These calculated values have been blurred a little, so none is exact.

Method: approximate r2SCAN; property: relative energy when substituting for Si in the first Si atomic layer (main interface site = 0); structure: substitutional Sn on Ge or Si sites at the Si₀.₅Ge₀.₅/Si(110) interface (1.19×10¹⁴ per cm²) (remark: the alloy is an ordered stand-in); value: 0.0 eV.
The approximate HSE06 result for the metastable (-/0) level's depth below the conduction band minimum of a boron substitutional on silicon neighboring a nitrogen substitutional on oxygen in hafnium silicate (I4₁/amd) is about 4.5 eV.
Entry for Ti3Ir on amorphous ZrO2 (remark: a learned potential made the glass): approximate r2SCAN unrelaxed work of separation = 4.33 J/m².
For C migration by the vacancy mechanism in SiO2 (P3221, α-quartz, on O's site, paired with a vacancy of O, charge -2) (remark: The r2SCAN search in the smaller supercell gave a path whose top lies 0.4 eV above this path's highest saddle in that same cell; In r2SCAN a form with the empty site further from the guest, or the host further rearranged, lies up to 0.8 eV below the lowest compact form; The r2SCAN search in 72 sites also met a path whose top is at only about 4.2 eV; The lowest form's or the saddle's largest moves, in the smaller cell and then in HSE06, add up to over 0.8 Å, so HSE06's value is less sure), the approximate r2SCAN maximum saddle-point energy of jumps in which the solute moves is about 4.62 eV.
For 1L-α-In₂Se₃ (octahedral In down) in contact with ZrC(100), the unrelaxed work of separation W_sep at the approximate r²SCAN+rVV10 level of theory is 0.68 J/m².
Using approximate r2SCAN, we find that the upper bound on the 3D migration barrier for vacancy-assisted diffusion of substitutional boron on gallium sites in β-gallium oxide (C2/m, q=-3) is about 3.63 eV.
Checked the approximate r²SCAN (Ansatz, unrelaxed, k points: 4) electron barrier height shift for Al for Si in plane 4 (site 4, with 4 Si as neighbours) at a contact of amorphous Ti0.50Si0.50 on Si, sample 9 and got 0.5 eV.
For interfacial N-site Sb in the In₀.₂₅Ga₀.₇₅N/GaN(0001) heterostructure (2.85×10¹⁴ per cm²), the approximate r2SCAN energy on the N site in the first atomic layer of In₀.₂₅Ga₀.₇₅N relative to the main interface site is about 0.10 eV.
According to approximate HSE06, the E_b (neutral defects, positive if bound) for Mg on Si's site next to Mg on Si's site in β-Si3N4 (P63/m) (remark: the host may rearrange around Mg_Si–Mg_Si(0)) equals 2.4 eV.
For MgS/AlAs₀.₁₈₇₅P₀.₆₂₅Sb₀.₁₈₇₅ on a (110) Si₀.₁₂₅Ge₀.₈₇₅ substrate (remark: this method failed a lab check: barrier for electrons), the conduction-band offset (AlAs₀.₁₈₇₅P₀.₆₂₅Sb₀.₁₈₇₅ minus MgS) at the approximate HSE06 + SOC level of theory is -0.4 eV.
Approximate HSE06 puts the (2-/0) level's depth below the conduction band minimum for a magnesium substitutional on aluminum neighboring an interstitial hydrogen atom in theta-alumina at about 1.9 eV.
For monolayer GeS on Pt(110) (remark: the sheet didn't stay whole), approximate r²SCAN+rVV10 gives the unrelaxed work of separation W_sep as about 3.7 J/m².
Note on CaHfₓSn₁₋ₓO₃ (x = 0.5)/LaGaO₃ on a (001) SrTiO₃ substrate: valence-band offset (CaHf₀.₅Sn₀.₅O₃ minus LaGaO₃) with approximate dielectric-dependent hybrid + SOC is -0.6 eV.
What does approximate HSE06 give for the E_b (neutral defects, positive if bound) of a substitutional silicon impurity neighboring an interstitial lithium atom in diamond-cubic germanium? 0.44 eV.
Entry for a germanium substitutional on gallium neighboring an interstitial hydrogen atom in beta-gallium oxide (C2/m): approximate HSE06 E_b (neutral defects, positive if bound) = 0.1 eV.
For reference, the approximate r2SCAN lowest energy found at a separation of 4.41 Å relative to the nearest-neighbor pair (charge state 0) for an arsenic substitutional on germanium neighboring a gallium substitutional on germanium in rutile germanium dioxide (P4₂/mnm) is about 0.66 eV.
